Estimates for ideal, clean interfaces

ScPt₃ (110) (Pm3̄m)/Ti₃AlN (100) (Pm3̄m) interface
functional: ML-estimated r²SCAN+rVV10
work of separation W_sep: 4.98 J/m2

Mo₃Ga (100) (Pm3̄n)/TaO₂ (110) (P4₂/mnm) interface
functional: ML-estimated r²SCAN+rVV10
work of separation W_sep: 2.46 J/m2

Imm2 Cu2GeTe3(010) on Pnma LaLuO3(100)
functional: ML-estimated r²SCAN+rVV10
remark: this method failed a lab check: work of separation
work of separation W_sep: 0.98 J/m2

NiB (110) (Cmcm)/NiSb (101̄1) (P6₃/mmc) interface
functional: ML-estimated r²SCAN+rVV10
work of separation W_sep: 3.32 J/m2

YRh₂ (111) (Fd3̄m)/KLaTe₂ (0001) (R3̄m) interface
functional: ML-estimated r²SCAN+rVV10
remark: this method failed a lab check: work of separation
work of separation W_sep: 1.16 J/m2

Hf₅Te₄ (100) (I4/m)/Mo₂B (101) (I4/mcm) interface
functional: ML-estimated r²SCAN+rVV10
work of separation W_sep: 2.15 J/m2

Li₂Se (110) (Fm3̄m)/BaSnO₃ (100) (Pm3̄m) interface
functional: ML-estimated r²SCAN+rVV10
work of separation W_sep: 1.32 J/m2

Ag₃Sn (001) (Pmmn)/HfN (100) (Fm3̄m) interface
functional: ML-estimated r²SCAN+rVV10
work of separation W_sep: 1.73 J/m2

W (100) (Pm3̄n)/Nd₂O₂S (0001) (P3̄m1) interface
functional: ML-estimated r²SCAN+rVV10
remark: this method failed a lab check: work of separation
work of separation W_sep: 2.07 J/m2

Pd₂₀Te₇ (112̄0) (R3̄)/Ru (101̄1) (P6₃/mmc) interface
functional: ML-estimated r²SCAN+rVV10
work of separation W_sep: 3.59 J/m2

TiN (001)/SrMoO₃ (110) stack
functional: ML-estimated r²SCAN+rVV10
remark: this method has passed no lab check, and failed one on pairs that react
work of separation W_sep: 1.3 J/m2

Fm-3m YH2(111) on Pnma SrZnO2(101)
functional: ML-estimated r²SCAN+rVV10
remark: this method failed a lab check: work of separation
work of separation W_sep: 1.13 J/m2

Cs (110) (Im3̄m)/AlN (101̄0) (P6₃mc) interface
functional: ML-estimated r²SCAN+rVV10
remark: this method failed a lab check: work of separation
work of separation W_sep: 0.75 J/m2

TbHg (110) (Pm3̄m)/VP (101̄0) (P6₃/mmc) interface
functional: ML-estimated r²SCAN+rVV10
work of separation W_sep: 2.34 J/m2

YGa₂ (0001) (P6/mmm)/CuInSe₂ (101) (I4̄2d) interface
functional: ML-estimated r²SCAN+rVV10
remark: this method failed a lab check: work of separation
work of separation W_sep: 2.68 J/m2

I4/m CsAgO(110) on P42/mnm MnO2(110)
functional: ML-estimated r²SCAN+rVV10
work of separation W_sep: 0.74 J/m2

ScPd₃ (100) (Pm3̄m)/Zr₃Te (100) (I4̄) interface
functional: ML-estimated r²SCAN+rVV10
work of separation W_sep: 3.26 J/m2

Ta₂C (101̄0) (P3̄m1)/ScGe (001) (Cmcm) interface
functional: ML-estimated r²SCAN+rVV10
work of separation W_sep: 3.54 J/m2

Ru₂B₃ (101̄0) (P6₃/mmc)/InP (110) (F4̄3m) interface
functional: ML-estimated r²SCAN+rVV10
remark: this method failed a lab check: work of separation
work of separation W_sep: 2.02 J/m2

ZrW₂ (111) (Fd3̄m)/Al (111) (Fm3̄m) interface
functional: ML-estimated r²SCAN+rVV10
work of separation W_sep: 4.45 J/m2

WC (101̄1) (P6̄m2)/Pt₃Si (111̄) (C2/m) interface
functional: ML-estimated r²SCAN+rVV10
work of separation W_sep: 4.3 J/m2

Mo₃Te₄ (112̄0) (R3̄)/Ta₃Al₂C (110) (P4₁32) interface
functional: ML-estimated r²SCAN+rVV10
work of separation W_sep: 1.95 J/m2

C2/m NbSb2(001) on Pnma Fe3C(010)
functional: ML-estimated r²SCAN+rVV10
work of separation W_sep: 3.57 J/m2

Cu₃Ge (100) (Pmmn)/ZrW₂ (110) (Fd3̄m) interface
functional: ML-estimated r²SCAN+rVV10
work of separation W_sep: 4.1 J/m2